Calculated results with some random noise added

cuprite (Cu₂O), Hᵢ-Mg_Cu pair by approximate DFT-HSE06 (remark: the host may rearrange around Mg_Cu–H_i(0); the host may rearrange around Mg_Cu(-1); the host may rearrange around H_i(-1)) -> binding energy Eb for Fermi level at the conduction band minimum (positive means attraction) 1.24 eV
cubic Y₂O₃, Si_Y-Ca_Y pair by approximate DFT-HSE06 -> binding energy Eb for (Ca_Y-Si_Y)²⁻ from Ca_Y¹⁻ + Si_Y¹⁻ (positive means attraction) -0.34 eV
HfZrO₄ (Pc), Hᵢ-W_Hf pair, ordered alloy structure by approximate DFT-HSE06 -> binding energy Eb for (W_Hf-Hᵢ)³⁺ from W_Hf²⁺ + Hᵢ¹⁺ (positive means attraction) -0.07 eV
monoclinic ZrO2 (P21/c), Cl on O's site next to Ge on Zr's site by approximate DFT-HSE06 -> binding energy Eb for Fermi level at the conduction band minimum (positive means attraction) 0.21 eV
monoclinic HfO₂, Y_Hf-Mg_Hf pair by approximate DFT-HSE06 (remark: the host may rearrange around Mg_Hf(+1)) -> binding energy Eb for (Mg_Hf-Y_Hf)⁰ from Mg_Hf¹⁺ + Y_Hf¹⁻ (positive means attraction) 0.73 eV
α-quartz SiO₂, Mg_Si-Mg_Si pair by approximate DFT-HSE06 (remark: Mg_Si–Mg_Si can rearrange into a lower defect) -> binding energy Eb for Fermi level in the middle of the gap (positive means attraction) -0.63 eV
2H-AlN, Ti_Al-Li_Al pair by approximate DFT-HSE06 -> binding energy Eb for (Li_Al-Ti_Al)¹⁺ from Li_Al⁰ + Ti_Al¹⁺ (positive means attraction) 0.22 eV
hexagonal GaN, Fᵢ-Li_Ga pair by approximate DFT-HSE06 (remark: Li_Ga–F_i can rearrange into a lower defect; F_i can rearrange into a lower defect) -> binding energy Eb for (Li_Ga-Fᵢ)¹⁻ from Li_Ga¹⁻ + Fᵢ⁰ (positive means attraction) 2.18 eV
rutile TiO2 (P42/mnm), vacancy of Ti next to interstitial H by approximate DFT-HSE06 (remark: sensitive to the host's soft mode; the host may rearrange around v_Ti–H_i(+1); the host may rearrange around v_Ti(0)) -> binding energy Eb for (V_Ti-Hᵢ)¹⁺ from V_Ti⁰ + Hᵢ¹⁺ (positive means attraction) 0.17 eV
diamond-cubic Ge (Fd-3m), Hᵢ-Hᵢ pair by approximate DFT-HSE06 -> binding energy Eb for neutral defects (positive means attraction) 2.69 eV
4H-SiC (P6₃mc), Si_C-Cl_C pair by approximate DFT-HSE06 -> binding energy Eb for (Cl_C-Si_C)¹⁺ from Cl_C¹⁺ + Si_C⁰ (positive means attraction) 0.21 eV
hafnon (HfSiO₄), N_O-N_O pair by approximate DFT-HSE06 -> binding energy Eb for Fermi level at the conduction band minimum (positive means attraction) -0.37 eV
sapphire (Al₂O₃), Cuᵢ-Ga_Al pair by approximate DFT-HSE06 (remark: the host may rearrange around Ga_Al–Cu_i(-1); the host may rearrange around Cu_i(-1)) -> binding energy Eb for (Ga_Al-Cuᵢ)¹⁻ from Ga_Al⁰ + Cuᵢ¹⁻ (positive means attraction) 1.72 eV
InGaZnO4 (P2/m), F on O's site next to N on O's site, an ordered alloy by approximate DFT-HSE06 -> binding energy Eb for neutral defects (positive means attraction) 1.87 eV
zinc-blende GaAs, Te_As-S_As pair by approximate DFT-HSE06 -> binding energy Eb for (S_As-Te_As)²⁺ from S_As¹⁺ + Te_As¹⁺ (positive means attraction) 0.03 eV
β-Ga2O3 (C2/m), F on O's site next to interstitial O by approximate DFT-HSE06 (remark: F_O–O_i(-1) has rearranged away from the named sites) -> binding energy Eb for (F_O-Oᵢ)¹⁻ from F_O¹⁺ + Oᵢ²⁻ (positive means attraction) 3.52 eV
zinc-blende CdTe (F-43m), V_Te-Ag_Cd pair by approximate DFT-HSE06 -> binding energy Eb for Fermi level in the middle of the gap (positive means attraction) 0.9 eV
zinc-blende SiGe (F-43m), V_Si-B_Ge pair, ordered alloy structure by approximate DFT-HSE06 -> binding energy Eb for Fermi level at the conduction band minimum (positive means attraction) -0.85 eV
hexagonal La₂O₃, Oᵢ-Ge_La pair by approximate DFT-HSE06 (remark: some electrons of Ge_La–O_i(-5) may be the host's own; the host may rearrange around Ge_La–O_i(-5)) -> binding energy Eb for (Ge_La-Oᵢ)⁵⁻ from Ge_La³⁻ + Oᵢ²⁻ (positive means attraction) -0.16 eV
zincite (ZnO), V_Zn-Al_Zn pair by approximate DFT-HSE06 -> binding energy Eb for (Al_Zn-V_Zn)⁰ from Al_Zn¹⁺ + V_Zn¹⁻ (positive means attraction) 0.8 eV
cubic diamond (C), Hᵢ-S_C pair by approximate DFT-HSE06 -> binding energy Eb for neutral defects (positive means attraction) 2.2 eV
Si-I, Fᵢ-Sn_Si pair by approximate DFT-HSE06 -> binding energy Eb for (Sn_Si-Fᵢ)¹⁻ from Sn_Si⁰ + Fᵢ¹⁻ (positive means attraction) 0.34 eV
zircon (ZrSiO₄), P_Si-P_Si pair by approximate DFT-HSE06 (remark: some electrons of P_Si–P_Si(-4) may be the host's own; P_Si–P_Si(-4) may not be converged; some electrons of P_Si(-3) may be the host's own) -> binding energy Eb for (P_Si-P_Si)⁴⁻ from P_Si³⁻ + P_Si¹⁻ (positive means attraction) 0.17 eV
2H-MoS₂ (P6₃/mmc), Ti_Mo-O_S pair by approximate DFT-HSE06 -> binding energy Eb for (O_S-Ti_Mo)²⁻ from O_S⁰ + Ti_Mo²⁻ (positive means attraction) 0.64 eV
periclase (MgO), V_Mg-Ga_Mg pair by approximate DFT-HSE06 -> binding energy Eb for Fermi level at the valence band maximum (positive means attraction) -0.26 eV
B3 AlAs, V_As-Be_Al pair by approximate DFT-HSE06 (remark: the host may rearrange around Be_Al–v_As(-2)) -> binding energy Eb for (Be_Al-V_As)²⁻ from Be_Al¹⁻ + V_As¹⁻ (positive means attraction) -0.08 eV
zinc-blende InP (F-43m), S on P's site next to Sn on In's site by approximate DFT-HSE06 -> binding energy Eb for Fermi level at the conduction band minimum (positive means attraction) -0.04 eV
antiferrodistortive SrTiO₃, La_Sr-Al_Ti pair by approximate DFT-HSE06 (remark: sensitive to the host's soft mode; the perfect host can distort, which the reference lacks) -> binding energy Eb for (Al_Ti-La_Sr)⁰ from Al_Ti¹⁻ + La_Sr¹⁺ (positive means attraction) -0.18 eV
rhombohedral perovskite LaAlO₃, V_La-Sr_La pair by approximate DFT-HSE06 (remark: Sr_La–v_La(+1) has rearranged away from the named sites; the host may rearrange around Sr_La–v_La(+1); a lower state of Sr_La–v_La(+1) may be missing) -> binding energy Eb for (Sr_La-V_La)¹⁺ from Sr_La⁰ + V_La¹⁺ (positive means attraction) 1.13 eV
bixbyite In₂O₃ (Ia-3), N_O-F_O pair by approximate DFT-HSE06 -> binding energy Eb for (F_O-N_O)²⁺ from F_O¹⁺ + N_O¹⁺ (positive means attraction) -0.33 eV
zinc-blende GaP, S_P-N_P pair by approximate DFT-HSE06 -> binding energy Eb for neutral defects (positive means attraction) -0.25 eV
α-SnO, In_Sn-In_Sn pair by approximate DFT-HSE06 -> binding energy Eb for (In_Sn-In_Sn)¹⁻ from In_Sn¹⁻ + In_Sn¹⁻ + h⁺ (positive means attraction) 0.05 eV